Ge10H10Br2IrN2 (Pnnm) by ML-r2SCAN+rVV10 → effective mass of a hole (m*h) 1.71 m0